Predictions of a model fitted to DFT for real and hypothetical materials (not first-principles results).

With ML-r²SCAN, we obtain for the crystalline Zr₃Hf–ZrO₂ interface (remark: a learned potential made the glass; this method failed a lab check) a WF_eff of 3.57 eV.
With ML-r²SCAN, we obtain for CaZr on amorphous ZrO2 with 2 O/nm² between them (remark: a learned potential made the glass; this method failed a lab check) a WF_eff of 3.54 eV.
Calculations on Nb3Ta on amorphous ZrO2 with 7 O/nm² between them with ML-r²SCAN (remark: a learned potential made the glass; this method failed a lab check) yield a WF_eff of 4.05 eV.
With ML-r²SCAN, we obtain for the Y₃Zr–Al₂O₃ interface, with 7 interfacial O atoms per nm² (remark: a learned potential made the glass; this method failed a lab check) a WF_eff of 3.15 eV.
Calculations on the V₃Sc–Al₂O₃ interface with ML-r²SCAN (remark: a learned potential made the glass; this method failed a lab check) yield a WF_eff of 3.49 eV.
Calculations on the W₃Ir–Al₂O₃ interface, with 4.5 interfacial O atoms per nm² with ML-r²SCAN (remark: a learned potential made the glass; this method failed a lab check) yield a WF_eff of 4.71 eV.
Calculations on the Zr₃Au–SiO₂ interface with ML-r²SCAN (remark: a learned potential made the glass; this method failed a lab check) yield a WF_eff of 3.78 eV.
Calculations on ZrSr on amorphous Al2O3 with ML-r²SCAN (remark: a learned potential made the glass; this method failed a lab check) yield a WF_eff of 3.27 eV.
Calculations on CoBa on amorphous HfO2 with ML-r²SCAN (remark: a learned potential made the glass; this method failed a lab check) yield a WF_eff of 3.28 eV.
With ML-r²SCAN, we obtain for the AlRh–ZrO₂ interface (remark: a learned potential made the glass; this method failed a lab check) a WF_eff of 4.07 eV.
With ML-r²SCAN, we obtain for the ZrN–Al₂O₃ interface (remark: a learned potential made the glass; this method failed a lab check) a WF_eff of 3.26 eV.
With ML-r²SCAN, we obtain for the crystalline W₃TiN₄–ZrO₂ interface, with 4.5 interfacial O atoms per nm² (remark: a learned potential made the glass; this method failed a lab check) a WF_eff of 4.46 eV.
Calculations on the crystalline WZr–ZrO₂ interface with ML-r²SCAN (remark: a learned potential made the glass; this method failed a lab check) yield a WF_eff of 3.65 eV.
With ML-r²SCAN, we obtain for crystalline IrNb on amorphous Al2O3 (remark: a learned potential made the glass; this method failed a lab check) a WF_eff of 4.39 eV.
Calculations on Ti3Nb on amorphous HfO2 with 7 O/nm² between them with ML-r²SCAN (remark: a learned potential made the glass; this method failed a lab check) yield a WF_eff of 3.68 eV.
Calculations on InCu on amorphous ZrO2 with ML-r²SCAN (remark: a learned potential made the glass; this method failed a lab check) yield a WF_eff of 4.05 eV.
Calculations on crystalline Re3MoC4 on amorphous Al2O3 with 2 O/nm² between them with ML-r²SCAN (remark: a learned potential made the glass; this method failed a lab check) yield a WF_eff of 4.95 eV.
With ML-r²SCAN, we obtain for the Hf₃Ru–ZrO₂ interface, with 4.5 interfacial O atoms per nm² (remark: a learned potential made the glass; this method failed a lab check) a WF_eff of 3.58 eV.
Calculations on the IrAl–HfO₂ interface, with 7 interfacial O atoms per nm² with ML-r²SCAN (remark: a learned potential made the glass; this method failed a lab check) yield a WF_eff of 4.48 eV.
Calculations on the MoPd–ZrO₂ interface with ML-r²SCAN (remark: a learned potential made the glass; this method failed a lab check) yield a WF_eff of 4.37 eV.
Calculations on crystalline HfNbN2 on amorphous Al2O3 with 4.5 O/nm² between them with ML-r²SCAN (remark: a learned potential made the glass; this method failed a lab check) yield a WF_eff of 4.77 eV.
With ML-r²SCAN, we obtain for the crystalline Pt₃Nb–Al₂O₃ interface, with 7 interfacial O atoms per nm² (remark: a learned potential made the glass; this method failed a lab check) a WF_eff of 5.98 eV.
Calculations on the PtNb–SiO₂ interface with ML-r²SCAN (remark: a learned potential made the glass; this method failed a lab check) yield a WF_eff of 4.28 eV.
Calculations on the MoMg–SiO₂ interface with ML-r²SCAN (remark: a learned potential made the glass; this method failed a lab check) yield a WF_eff of 3.36 eV.